{"formula": "Pt(001) on LiTaO3(11−20) (lithium niobate structure)", "xc": "ML-r2SCAN+rVV10", "remark": "this method failed a lab check", "interfacial work of separation [J/m^2]": 1.40}
{"formula": "CuPd(110) on LaOCl(001) (matlockite structure)", "xc": "ML-r2SCAN+rVV10", "remark": "this method failed a lab check", "interfacial work of separation [J/m^2]": 0.64}
{"formula": "zircon-type ZrSiO4 (101)/Re (0001) interface", "xc": "ML-r2SCAN+rVV10", "remark": "this method failed a lab check", "interfacial work of separation [J/m^2]": 1.31}
{"formula": "Au(111) on Ti-ended Ti2SnC(0001) (211 MAX structure)", "xc": "ML-r2SCAN+rVV10", "remark": "this method failed a lab check", "interfacial work of separation [J/m^2]": 4.35}
{"formula": "β-YF3-type YF3 (010)/Zn (0001) interface", "xc": "ML-r2SCAN+rVV10", "remark": "this method failed a lab check", "interfacial work of separation [J/m^2]": 0.29}
{"formula": "calcite-type MgCO3 (10−14)/Cu (001) interface", "xc": "ML-r2SCAN+rVV10", "remark": "this method failed a lab check", "interfacial work of separation [J/m^2]": 0.53}
{"formula": "Cr(110) on Sn-ended Zr2SnC(0001) (211 MAX structure)", "xc": "ML-r2SCAN+rVV10", "remark": "this method failed a lab check", "interfacial work of separation [J/m^2]": 3.17}
{"formula": "spinel-type ZnGa2O4 (001)/In (101) interface", "xc": "ML-r2SCAN+rVV10", "remark": "this method failed a lab check", "interfacial work of separation [J/m^2]": 0.85}
{"formula": "rhenium diboride-type ReB2 (10−10)/Ni (111) interface", "xc": "ML-r2SCAN+rVV10", "remark": "this method failed a lab check", "interfacial work of separation [J/m^2]": 4.88}
{"formula": "bismite-type Bi2O3 (−101)/Cu (001) interface", "xc": "ML-r2SCAN+rVV10", "remark": "this method failed a lab check", "interfacial work of separation [J/m^2]": 0.88}
{"formula": "SiO2 (101) (α-cristobalite type)/Mg (0001) interface", "xc": "ML-r2SCAN+rVV10", "remark": "this method failed a lab check", "interfacial work of separation [J/m^2]": 0.19}
{"formula": "rock salt-type MgO (001)/Co (0001) interface", "xc": "ML-r2SCAN+rVV10", "remark": "this method failed a lab check", "interfacial work of separation [J/m^2]": 0.87}
{"formula": "K(110) on Sr2TiO4(001) (K2NiF4 structure)", "xc": "ML-r2SCAN+rVV10", "remark": "this method failed a lab check", "interfacial work of separation [J/m^2]": 0.37}
{"formula": "Ti-ended Mn5Si3-type Ti5Si3 (10−11)/Ba (110) interface", "xc": "ML-r2SCAN+rVV10", "remark": "this method failed a lab check", "interfacial work of separation [J/m^2]": 1.74}
{"formula": "rock salt-type VC (110)/Sc (0001) interface", "xc": "ML-r2SCAN+rVV10", "remark": "this method failed a lab check", "interfacial work of separation [J/m^2]": 5.09}
{"formula": "X1 oxyorthosilicate-type La2SiO5 (−101)/Bi (0001) interface", "xc": "ML-r2SCAN+rVV10", "remark": "this method failed a lab check", "interfacial work of separation [J/m^2]": 0.36}